Formula, Method, Remark, Predicted Tauc gap [eV]
amorphous Al46Ti31Sc23 oxide, ML-r²SCAN with HSE06's shift, a learned potential made the glass; this method failed a lab check, 4.4